Formula & Space group & Theory & ε$_s$ \\
\hline
monoclinic AgBa$_2$MoO$_6$ & C2/m & ML-r2SCAN+U and HSE06 & 33.8 \\
monoclinic Bi$_{12}$GeO$_{20}$ & C2 & ML-r2SCAN+U and PBEsol+U & 43.4 \\